Surrogate-model predictions

Fm-3m Ag(100) on C2/c NdNbO4(010) by ML-estimated r2SCAN+rVV10 (remark: this method failed a lab check: work of separation) -> work of separation 0.61 J/m²
SrAg₅(0001)/Na₃P(0001) interface by ML-estimated r2SCAN+rVV10 (remark: this method failed a lab check: work of separation) -> work of separation 0.85 J/m²
ZrTe(11-20)/MoSi₂(001) interface by ML-estimated r2SCAN+rVV10 -> work of separation 2.07 J/m²
cubic HfO₂(111)/CaCrO₄(100) interface by ML-estimated r2SCAN+rVV10 -> work of separation 1.01 J/m²